| Crystal | Space group | System | Functional | Remark | Result |
|---|---|---|---|---|---|
| AgHg$_2$BS$_4$ | Pmn2$_1$ | $\mathrm{As_{S}}$ | ML-r²SCAN, against HSE06's band edges | - | ionisation energy of the defect's deepest level with respect to the closer band edge 0.7 eV |
| Sr$_2$Pd$_{12}$P$_7$ | P-3 | - | ML-r2SCAN | - | lowest plasmon excitation energy 17 eV |
| MgSr$_8$Co$_3$(PO$_4$)$_8$ | P1 | - | ML-r²SCAN+U | - | μ_0M_s 0.07 T |
| BiSCl | Pnma | - | ML-r²SCAN+rVV10 shifted to the HSE06 gap | - | lowest photon energy with direct absorption coefficient α$_{dir}$ ≥ 10 μm⁻¹ 3.5 eV |
| AgScO2 | P63/mmc | - | ML-r2SCAN | - | strongest infrared line wavenumber 334 cm⁻¹ |
| Hf$_2$N$_2$O | Immm | - | ML-r²SCAN shifted to the HSE06 gap | - | birefringence at 589 nm 0.4 |
| HfMgRh₂ | #225 | - | ML-r2SCAN | - | absorption cross section per unit volume of a small sphere in water from 400 to 700 nm 20 μm²/μm³ |
| Ca$_{12}$Ni$_6$Tl | Im-3 | - | ML-r2SCAN | - | spin polarization P of the electric current -5 % |
| AgCO2F2 | P21/c | - | ML-r²SCAN shifted to the HSE06 gap | - | lowest photon energy with direct absorption coefficient α$_{dir}$ ≥ 1 μm⁻¹ 2.1 eV |
| Ba6YGa(InO3)6 | R-3 | - | ML-r2SCAN | - | vibrational Helmholtz energy A$_{vib}$ at 100 K 47 meV/atom |
| TiFeCo$_2$Rh$_2$Ga$_2$ | P-4m2 | - | ML-r2SCAN | - | imaginary part of the dielectric constant due to interband transitions at 0.75 eV 14 |
| Eu$_3$Zn$_2$Cu$_8$SiRh | P1 | - | ML-r2SCAN | - | θ$_D$ 252 K |
| tetragonal Ba$_2$ZrO$_4$(001) covered by cubic Cu$_3$NbSe$_4$(110) | - | - | ML-r²SCAN+rVV10 | - | d$_{min}$ (film–substrate) 1.8 angstrom |
| GeS2 | P42/nmc | Sb on Ge's site | ML-DD-RSH-CAM | further charges may be stable | (0/+1) thermodynamic transition level below the conduction band edge 1.2 eV |
| CoPtRuO6 | P-31c | - | ML-r²SCAN+U | - | μ_0M_s 0.25 T |
| Nb$_5$Zn$_6$Ag$_4$Pt$_{40}$ | P-42c | - | ML-r2SCAN | - | D(E$_F$) 0.65 per eV per atom |
| BaY$_2$HfAl$_2$B$_{36}$ | P3m1 | - | ML-r2SCAN | - | density 4.0 g/cm³ |
| MgCaNiZn | R3m | - | ML-r²SCAN+rVV10 | - | ω$_p$,max 5.6 eV |
| cubic Na$_2$S(111)/rock-salt MgO(100) | - | - | ML-r²SCAN+rVV10 with HSE06 band edges | - | conduction band offset of the film with respect to the substrate -2.0 eV |
| Cu$_2$CdSnSe$_3$S | Cm | $\mathrm{Mg_{Cu}}$ | ML-HSE06 | further charges may be stable | (0/+1) thermodynamic transition level below the conduction band edge 0.0 eV |
| LaCuZn$_2$Al | Imm2 | - | ML-r2SCAN | - | daylight transmittance of a 10 nm film 29 % |
| Ti2Au3 | P4/nmm | - | ML-r2SCAN | - | imaginary part of the dielectric constant due to interband transitions at 2 eV 21 |
| SrAlPd2Rh2Au12 | C2 | - | ML-r2SCAN | - | average acoustic velocity 1.6 km s⁻¹ |
| B$_4$COCl$_6$(1 1 0) slab | Pnma | from the bulk band edges | ML-r2SCAN | - | electron affinity (EA) 2.9 eV |